Estimates for ideal, clean interfaces

## P4/nmm ZrS(001) on P213 RuGe(100)
ML-estimated r²SCAN+rVV10 results
remark: this method failed a lab check: work of separation
interfacial work of separation: 1.5 J/m2

## orthorhombic Ge2ON2(110) with an orthorhombic antiperovskite Ba3GeO(010) overlayer
ML-estimated r²SCAN+rVV10 results
interfacial work of separation: 2.7 J/m2

## P6/mmm FeSn(20-21) on Fm-3m Xe(110)
ML-estimated r²SCAN+rVV10 results
remark: this method failed a lab check: work of separation
interfacial work of separation: 0.2 J/m2

## cubic LaSn3(111) with a hexagonal VB2(10-11) overlayer
ML-estimated r²SCAN+rVV10 results
interfacial work of separation: 1.8 J/m2

## hexagonal WC(10-11) with a cubic ScS(100) overlayer
ML-estimated r²SCAN+rVV10 results
interfacial work of separation: 3 J/m2

## trigonal CaCd2Sb2(0001) with a cubic ScAl3(100) overlayer
ML-estimated r²SCAN+rVV10 results
remark: this method failed a lab check: work of separation
interfacial work of separation: 1.3 J/m2

## Fm-3m NiO(100) on P4/nmm CaHCl(001)
ML-estimated r²SCAN+rVV10 results
interfacial work of separation: 0.4 J/m2

## tetragonal ZnGeP2(100) with a tetragonal Sr2ZnN2(001) overlayer
ML-estimated r²SCAN+rVV10 results
interfacial work of separation: 1.4 J/m2

## cubic CaS(100) with a hexagonal AlB2(0001) overlayer
ML-estimated r²SCAN+rVV10 results
remark: this method failed a lab check: work of separation
interfacial work of separation: 0.6 J/m2

## hexagonal WC(10-11) with a face-centered cubic Pt(110) overlayer
ML-estimated r²SCAN+rVV10 results
interfacial work of separation: 5.1 J/m2

## Fe(110) deposited on rock salt-type ZrN(001)
ML-estimated r²SCAN+rVV10 results
remark: this method has passed no lab check, and failed one on pairs that react
interfacial work of separation: 2.9 J/m2

## Fm-3m Ag(111) on Fm-3m Ir2P(110)
ML-estimated r²SCAN+rVV10 results
interfacial work of separation: 2.5 J/m2

## CuZn(110) deposited on zircon-type ScPO4(100)
ML-estimated r²SCAN+rVV10 results
remark: this method failed a lab check: a work of adhesion's change between two substrates
interfacial work of separation: 0.6 J/m2

## I41md NbP(001) on I4/mmm Sr4P2O(110)
ML-estimated r²SCAN+rVV10 results
remark: this method failed a lab check: work of separation
interfacial work of separation: 1.2 J/m2

## body-centered cubic Nb(110) with a cubic YbHg(110) overlayer
ML-estimated r²SCAN+rVV10 results
interfacial work of separation: 2.5 J/m2

## cubic GaSb(100) with a tetragonal BaNb7O9(001) overlayer
ML-estimated r²SCAN+rVV10 results
remark: this method failed a lab check: work of separation
interfacial work of separation: 1.1 J/m2

## tetragonal K2PdCl4(111) with a tetragonal Ni2B(101) overlayer
ML-estimated r²SCAN+rVV10 results
remark: this method failed a lab check: work of separation
interfacial work of separation: 1.2 J/m2

## tetragonal Cu2ZnSnSe4(100) with a cubic LaRu2(100) overlayer
ML-estimated r²SCAN+rVV10 results
remark: this method failed a lab check: work of separation
interfacial work of separation: 2.6 J/m2

## tetragonal GeO2(110) with a tetragonal Ba2CaWO6(110) overlayer
ML-estimated r²SCAN+rVV10 results
interfacial work of separation: 1.5 J/m2

## Pnnm PtGe2(110) on F-43m VFeSb(100)
ML-estimated r²SCAN+rVV10 results
remark: this method failed a lab check: work of separation
interfacial work of separation: 2.3 J/m2

## hexagonal V2AlC(0001) with a body-centered cubic Na(111) overlayer
ML-estimated r²SCAN+rVV10 results
interfacial work of separation: 1.5 J/m2

## I4/mmm WSi2(001) on Pm-3m RbCaF3(100)
ML-estimated r²SCAN+rVV10 results
remark: this method failed a lab check: work of separation
interfacial work of separation: 0.6 J/m2

## rhombohedral YOF(01-12) with a rhombohedral PdCoO2(0001) overlayer
ML-estimated r²SCAN+rVV10 results
remark: this method failed a lab check: work of separation
interfacial work of separation: 1.6 J/m2

## cubic GaP(110) with a monoclinic Ti8Se3(001) overlayer
ML-estimated r²SCAN+rVV10 results
remark: this method failed a lab check: work of separation
interfacial work of separation: 2.1 J/m2